SrZn2SeO6 [R3]
functional: ML-r²SCAN
εs: 16.3

monoclinic Cs2Cd3I8·H2O [Cm, No. 8]
functional: ML-r2SCAN and r2SCAN+rVV10
εs: 7.4

SrZr2O5 [P-1]
functional: ML-r²SCAN
εs: 19.1

SnAs2O4 [P42/mbc]
functional: ML-r2SCAN+U and HSE06
εs: 11.6

monoclinic Lu4Sr3O9 [Cc, No. 9]
functional: ML-HSE
εs: 18.5

rhombohedral AuYSeS [R3m, No. 160]
functional: ML-r²SCAN
εs: 10.5

monoclinic C11H20N2O [P21, No. 4]
functional: ML-r²SCAN
εs: 3.62

trigonal W4Sn3S11 [P3, No. 143]
functional: ML-r2SCAN and r2SCAN+rVV10
εs: 13.9

LiScMnGe2BiO10 [P-1]
functional: ML-r2SCAN+U, with HSE06's ε∞
εs: 17.7

GdCr3(BO3)4 [R32]
functional: ML-r2SCANh
εs: 10.8

orthorhombic BeMgSiO4 [Pnma, No. 62]
functional: ML-HSE
εs: 6.8

hexagonal InS [P63mc, No. 186]
functional: ML-r2SCAN+rVV10
εs: 9.0

orthorhombic PbC2O4 [Amm2, No. 38]
functional: ML-r²SCAN
εs: 15.1

CaMn2F6 [Ccce]
functional: ML-r2SCAN+U and HSE06
εs: 7.7

orthorhombic Hg2SeSIBr [Pmc21, No. 26]
functional: ML-r2SCAN+rVV10
εs: 15.7

Tl2MnSnS4 [Pc]
functional: ML-r2SCAN and HSE06
εs: 15.4

monoclinic TiAg3F9 [Cc, No. 9]
functional: ML-r2SCAN and r2SCAN+rVV10
εs: 13.1

LiPb2IO6 [P21/c]
functional: ML-r²SCAN
εs: 42.9

MgCd3S4 [I-42m]
functional: ML-r²SCAN
εs: 8.2

rhombohedral Mo6SnMg3O16 [R-3m, No. 166]
functional: ML-r2SCAN and HSE06
εs: 13.3

Rb6Al8Si11O37 [Cm]
functional: ML-r²SCAN
εs: 5.61

Sr2(Re2O5)(ReO3) [P-1]
functional: ML-r²SCAN
εs: 12.2

rhombohedral Ni2Ba3SeO9 [R3m, No. 160]
functional: ML-r2SCAN+U and HSE06
εs: 17.0

ScHfTaO6 [Pc]
functional: ML-HSE
εs: 26.8